Machine-learning estimates for real and hypothetical materials (not simulated directly).

Task: estimate the ML-HSE06 + spin-orbit coupling result for the AlAs1−xSbx (x = 0.5625)/Al0.375Ga0.625As0.625Sb0.375 interface grown on InP(001).
Answer: estimated bandgap of AlAs0.4375Sb0.5625 1.48 eV